A fitted model's guesses for known or invented materials.

Q: What does ML-DFT (r2SCAN) give for the point defect V_O^{0} in CaSeO4 (space group Cmcm, #63) (O-rich growth conditions)?
A: The formation energy E_f is 1.34 eV.

Q: What does ML-DFT (r2SCAN) give for the point defect V_Nb^{0} in SeNb3S6 (space group P1, #1) (Nb-rich growth conditions)?
A: The formation energy E_f is 5.24 eV.

Task: estimate the ML-DFT (r2SCAN) result for the point defect V_Cs^{0} in CsPaO3 (space group P6_3/mmc, #194) (Cs-rich growth conditions).
Answer: formation energy E_f 4.63 eV

Q: What does ML-r²SCAN+rVV10 give for the point defect V_Mo^{0} in ThMo2O8 (space group P-3m1, #164) (Mo-rich growth conditions)?
A: The formation energy E_f is 12.15 eV.

Q: What does ML-DFT (r2SCAN) give for the point defect V_Sn^{0} in Sn (space group Cmmm, #65) (Sn-rich growth conditions)?
A: The formation energy E_f is 0.70 eV.

Q: What does ML-r²SCAN+rVV10 give for the point defect V_Ru^{0} in RuAuPt6 (space group C2/m, #12) (Ru-rich growth conditions)?
A: The formation energy E_f is 0.84 eV.

Task: estimate the ML-DFT (r2SCAN) result for the point defect V_In^{0} in Sr4Y7In8Ga30 (space group P-42m, #111) (In-rich growth conditions).
Answer: formation energy E_f 0.18 eV

Q: What does ML-DFT (r2SCAN) give for a neutral Sr vacancy in SrPdAl2 (space group Cmcm) (Sr-rich)?
A: The formation energy E_f is 2.75 eV.

Task: estimate the ML-DFT (r2SCAN) result for the point defect V_O^{0} in Y3LaO6 (space group Ia-3, #206) (O-rich growth conditions).
Answer: formation energy E_f 6.91 eV

Q: What does ML-DFT (r2SCAN) give for a neutral Al vacancy in Ca2Al2O5 (space group Ima2) (Al-rich)?
A: The formation energy E_f is 10.80 eV.

Task: estimate the ML-r²SCAN+U result for the point defect V_Sc^{0} in BaScMn2O5 (space group P4/nmm, #129) (Sc-rich growth conditions).
Answer: formation energy E_f 8.70 eV

Task: estimate the ML-DFT (r2SCAN) result for the point defect V_Ag^{0} in Y3Ag2Zn9 (space group Immm, #71) (Ag-rich growth conditions).
Answer: formation energy E_f 1.12 eV

Task: estimate the ML-r²SCAN+rVV10 result for the point defect V_Hg^{0} in ordered HgS0.25Se0.75 (space group Pmn2_1, #31) (Hg-rich growth conditions).
Answer: formation energy E_f 1.55 eV

Task: estimate the ML-DFT (r2SCAN) result for the point defect V_O^{0} in orthorhombic perovskite BaTiO3 (O-rich growth conditions).
Answer: formation energy E_f 5.49 eV

Q: What does ML-r²SCAN+rVV10 give for the point defect V_Br^{0} in Rb2BiBr5 (space group I4mm, #107) (Br-rich growth conditions)?
A: The formation energy E_f is 2.14 eV.

Task: estimate the ML-DFT (r2SCAN) result for the point defect V_O^{0} in Cu3NbO4 (space group P2/c, #13) (O-rich growth conditions).
Answer: formation energy E_f 3.95 eV

Task: estimate the ML-DFT (r2SCAN) result for the point defect V_W^{0} in ordered Ba2Sr0.5Ca0.5WO6 (space group Pmn2_1, #31) (W-rich growth conditions).
Answer: formation energy E_f 14.94 eV

Task: estimate the ML-r²SCAN+rVV10 result for a neutral Se vacancy in Cs2Ce2PaSe6 (space group C2/m) (Se-rich).
Answer: formation energy E_f 4.55 eV

Q: What does ML-r²SCAN+rVV10 give for a neutral I vacancy in Ba24Sb4As8I9Cl3 (space group R-3m) (I-rich)?
A: The formation energy E_f is 3.91 eV.

Task: estimate the ML-r²SCAN+rVV10 result for the point defect V_Tm^{0} in PrTm3S6 (space group P2_1/m, #11) (Tm-rich growth conditions).
Answer: formation energy E_f 8.90 eV

Task: estimate the ML-DFT (r2SCAN) result for a neutral N vacancy in YZr4Fe4N6 (space group Immm) (N-rich).
Answer: formation energy E_f 2.72 eV

Task: estimate the ML-DFT (r2SCAN) result for the point defect V_O^{0} in Sr3SnO (space group Pm-3m, #221) (O-rich growth conditions).
Answer: formation energy E_f 7.05 eV

Q: What does ML-r²SCAN+rVV10 give for a neutral Se vacancy in AgCd2GaSe2S2 (space group Cm) (Se-rich)?
A: The formation energy E_f is 1.73 eV.

Task: estimate the ML-DFT (r2SCAN) result for a neutral N vacancy in La4Y2Hf6N9 (space group P-3m1) (N-rich).
Answer: formation energy E_f 4.09 eV

Task: estimate the ML-DFT (r2SCAN) result for the point defect V_Ni^{0} in NiPd5 (space group Cmmm, #65) (Ni-rich growth conditions).
Answer: formation energy E_f 1.07 eV

Task: estimate the ML-DFT (r2SCAN) result for a neutral Sc vacancy in ScCoC2 (space group P4/nmm) (Sc-rich).
Answer: formation energy E_f 4.88 eV

Q: What does ML-DFT (r2SCAN) give for a neutral B vacancy in MnFe6B2 (space group Immm) (B-rich)?
A: The formation energy E_f is 1.51 eV.

Q: What does ML-DFT (r2SCAN) give for the point defect V_Cl^{0} in Hf3OCl3 (space group I-43m, #217) (Cl-rich growth conditions)?
A: The formation energy E_f is 3.69 eV.

Q: What does ML-r²SCANh give for the point defect V_O^{0} in CuAl2O4 spinel (O-rich growth conditions)?
A: The formation energy E_f is 4.08 eV.

Q: What does ML-r²SCAN+rVV10 give for a neutral Se vacancy in AgHg2InSe4 (space group I-42m) (Se-rich)?
A: The formation energy E_f is 1.64 eV.

Task: estimate the ML-DFT (r2SCAN) result for the point defect V_La^{0} in La3Pd4Ag4 (space group Immm, #71) (La-rich growth conditions).
Answer: formation energy E_f 3.41 eV

Q: What does ML-DFT (r2SCAN) give for the point defect V_Fe^{0} in schreibersite (Fe3P) (Fe-rich growth conditions)?
A: The formation energy E_f is 0.87 eV.